Approximate values from a learned model for materials that may not exist (not first-principles results).

| Compound | Space group | System | Theory | Remark | Result |
|---|---|---|---|---|---|
| Ru3Ca in contact with a-Al2O3 | - | - | ML-DFT-r2SCAN | a learned potential made the glass | unrelaxed interfacial separation energy per unit area 2.00 J/m2 |
| a-Hf0.78Lu0.16La0.06Ox | - | - | ML-r²SCAN+rVV10 | a learned potential made the glass | Young modulus 138 GPa |
| hexagonal NiBaO3 | P63/mmc | - | ML-DFT-r2SCAN | - | G-modulus 41.6 GPa |
| triclinic GaCaAg3O4 | P-1 | - | ML-r²SCAN+U | - | heat of formation -1.40 eV/atom |
| Na2PtO2(011)/CuInSe2(110) | - | - | ML-r²SCAN+rVV10 | this method failed a lab check | work per unit area to separate the interface into two free surfaces 0.52 J/m2 |
| trigonal NbTi2O6 | P-31m | - | ML-DFT-r2SCAN | - | compression modulus 243 GPa |
| a-B0.58Sn0.32Mg0.1Ox | - | - | ML-DFT-r2SCAN | a learned potential made the glass | ε(0) 8.0 |
| GaAs0.6875P0.3125/Si0.5Ge0.5 on GaAs(001) | - | - | ML-HSE06 with spin–orbit coupling | this method failed a lab check | conduction band discontinuity ΔEc (positive if higher in Si0.5Ge0.5) -0.38 eV |
| Ga2AsP(112) [zincblende (110)]/Ca2GeO4(010) interface | - | - | ML-r²SCAN+rVV10 with HSE06 band edges | - | valence band discontinuity ΔEv (positive if higher in Ga2AsP) 3.23 eV |
| Cu6Sn5(110)/RbErS2(10-14) | - | - | ML-r²SCAN+rVV10 | this method failed a lab check | work per unit area to separate the interface into two free surfaces 0.75 J/m2 |
| tetragonal InBa3S4Br | I4/mcm | N_S defect | ML-r²SCAN+rVV10 with HSE06 band edges | further charges may be stable | acceptor ionization energy (-1/0) 1.61 eV |
| orthorhombic AlTi3N | Cmcm | - | ML-DFT-r2SCAN | - | room-temperature resistivity 27.2 μΩ cm |
| orthorhombic UCa3O6 | Cmc21 | - | ML-DFT-r2SCAN | - | compression modulus 94 GPa |
| Ca2Mg4Ti3O12 | Cmmm | (130) surface, from the bulk band edges | ML-DFT-HSE06 | - | ionization potential (IP) 6.18 eV |
| rhombohedral MgScAuP3C3Bi(0001) slab | R3 | - | ML-DFT-r2SCAN | - | surface formation energy 0.32 J/m2 |
| tetragonal InMg2AuS4 | I-42m | V_Au defect | ML-DD-RSH-CAM | further charges may be stable | acceptor ionization energy (-1/0) 0.64 eV |
| orthorhombic Sb4Se3S3 | Pmc21 | P_i defect | an ML model of the study of a defect (r²SCAN+rVV10, against HSE06's band edges) | further charges may be stable | mid-gap defect formation energy in the most favourable chemical-potential limit 0.88 eV |
| monoclinic Cd4Ti5C3 | C2/m | - | ML-DFT-r2SCAN | - | G-modulus 70 GPa |
| rhombohedral LaHICl | R3m | - | ML-r²SCAN+rVV10 | - | effective hole mass 2.02 m0 |
| RbNa2NbO4 | I-42m | (101) surface | ML-DFT-r2SCAN | - | ionization potential (IP) 4.74 eV |
| crystalline Pd3V in contact with a-ZrO2 | - | - | ML-DFT-r2SCAN | a learned potential made the glass; this method failed a lab check | effective work function 4.42 eV |
| LaMg3(111)/Th(100) | - | - | ML-r²SCAN+rVV10 | this method failed a lab check | work per unit area to separate the interface into two free surfaces 1.90 J/m2 |
| Sr0.5Pb0.5Zr0.5Hf0.5O3/BaxPb1−xTiO3 (x = 0.5) heterostructure, strained to BaSnO3 (001) | - | - | an ML model of a dielectric-dependent hybrid with spin–orbit coupling | this method failed a lab check | conduction band discontinuity ΔEc (positive if higher in Ba0.5Pb0.5TiO3) -1.84 eV |
| bcc Nb | - | isolated Y solute atom | ML-DFT-r2SCAN | - | heat of solution with respect to the pure elemental solute 1.49 eV |
| Al(100)/RbLaS2(0001) | - | - | ML-r²SCAN+rVV10 | this method failed a lab check | work per unit area to separate the interface into two free surfaces 0.23 J/m2 |
| Y(0001) coating on RuO2(101) | - | - | ML-r²SCAN+rVV10 | this method failed a lab check | reversible work per unit area to separate the interface into two free surfaces 5.43 J/m2 |
| cubic ZrO2(110)/Sb2Te3(0001) interface | - | - | ML-r²SCAN+rVV10 with HSE06 band edges | - | valence band discontinuity ΔEv (positive if higher in ZrO2) -1.84 eV |
| orthorhombic Sr3As4 | Fdd2 | O_As defect, under the most favorable growth conditions for the defect | ML-r²SCAN+rVV10 with HSE06 band edges | further charges may be stable | E_form (EF at midgap) 1.90 eV |
| orthorhombic Cs3Te8In3(013) slab | Immm | - | ML-r²SCAN+rVV10 | - | surface formation energy 0.30 J/m2 |
| orthorhombic Pt4Co2FeTi | Pmmm | neutral V_Fe defect, iron chemical potential at its upper limit | ML-DFT-r2SCAN | - | formation energy E_f 1.50 eV |
| Ni with Ti in solid solution (500 K) | - | - | ML-DFT-r2SCAN | - | ΔG_seg (bulk → GB) -0.41 eV |
| a-Al2Hf2O7 deposited on SiGe | - | - | ML-r²SCAN with hybrid band edges | a learned potential made the glass; this method failed a lab check | conduction band discontinuity ΔEc (positive if higher in Al2Hf2O7) 2.17 eV |